Task: estimate the ML-r²SCAN result for Mo<sub>74</sub>La<sub>16</sub>Ta<sub>10</sub> amorphous alloy (remark: a learned potential made the glass).
Answer: mean nearest-neighbour bond distance 3.033 Å

Q: What does ML-r²SCAN+rVV10 give for a-P<sub>40</sub>Te<sub>32</sub>Sb<sub>28</sub> (remark: a learned potential made the glass)?
A: The mean nearest-neighbour bond distance is 2.640 Å.

Task: estimate the ML-r²SCAN+rVV10 result for amorphous HfO<sub>2</sub>/SiO<sub>2</sub>-doped Al<sub>2</sub>O<sub>3</sub> (10.9 mol% HfO<sub>2</sub> and 7.3 mol% SiO<sub>2</sub>) (remark: a learned potential made the glass).
Answer: mean nearest-neighbour bond distance 1.828 Å

Task: estimate the ML-r²SCAN+rVV10 result for a-N<sub>23</sub>Si<sub>77</sub> (ρ = 2.413 g/cm³) (remark: a learned potential made the glass).
Answer: mean nearest-neighbour bond distance 2.150 Å

Q: What does ML-r²SCAN+rVV10 give for amorphous H43Si25C19N13 at 1.856 g/cm³ (remark: a learned potential made the glass)?
A: The mean nearest-neighbour bond distance is 1.818 Å.

Q: What does ML-r²SCAN+rVV10 give for a-Al<sub>2</sub>O<sub>3</sub>-HfO<sub>2</sub>-Bi<sub>2</sub>O<sub>3</sub> (molar ratio 47.4:49.6:3) (remark: a learned potential made the glass)?
A: The mean nearest-neighbour bond distance is 1.950 Å.

Q: What does ML-r²SCAN+rVV10 give for amorphous Mg72B16Si12 oxide (remark: a learned potential made the glass)?
A: The mean nearest-neighbour bond distance is 1.910 Å.

Q: What does ML-r²SCAN+rVV10 give for amorphous Ge4S36Te60 (remark: a learned potential made the glass)?
A: The mean nearest-neighbour bond distance is 2.572 Å.

Q: What does ML-r²SCAN+rVV10 give for a-TeO<sub>2</sub>-Nb<sub>2</sub>O<sub>5</sub>-TiO<sub>2</sub> (molar ratio 66.7:25.8:7.5) (remark: a learned potential made the glass)?
A: The mean nearest-neighbour bond distance is 1.958 Å.

Task: estimate the ML-r²SCAN+rVV10 result for amorphous SiO<sub>2</sub>-doped La<sub>2</sub>O<sub>3</sub> (18.2 mol% SiO<sub>2</sub>) (remark: a learned potential made the glass).
Answer: mean nearest-neighbour bond distance 2.413 Å

Q: What does ML-r²SCAN+rVV10 give for a-Se<sub>66</sub>As<sub>30</sub>S<sub>4</sub> (remark: a learned potential made the glass)?
A: The mean nearest-neighbour bond distance is 2.403 Å.

Q: What does ML-r²SCAN+rVV10 give for a-Ge<sub>42</sub>Te<sub>28</sub>As<sub>21</sub>Se<sub>9</sub> (remark: a learned potential made the glass)?
A: The mean nearest-neighbour bond distance is 2.569 Å.

Task: estimate the ML-r²SCAN+rVV10 result for a-B<sub>0.76</sub>N<sub>0.14</sub>H<sub>0.1</sub> (ρ = 2.816 g/cm³) (remark: a learned potential made the glass).
Answer: mean nearest-neighbour bond distance 1.705 Å

Task: estimate the ML-r²SCAN+rVV10 result for a-Al<sub>2</sub>O<sub>3</sub>-TiO<sub>2</sub>-P<sub>2</sub>O<sub>5</sub> (molar ratio 32.8:47.3:19.8) (remark: a learned potential made the glass).
Answer: mean nearest-neighbour bond distance 1.776 Å

Task: estimate the ML-r²SCAN+rVV10 result for a-Te<sub>52</sub>Se<sub>32</sub>Ga<sub>16</sub> (remark: a learned potential made the glass).
Answer: mean nearest-neighbour bond distance 2.613 Å

Task: estimate the ML-r²SCAN+rVV10 result for amorphous Si59Cu24Ba17 oxide (remark: a learned potential made the glass).
Answer: mean nearest-neighbour bond distance 2.054 Å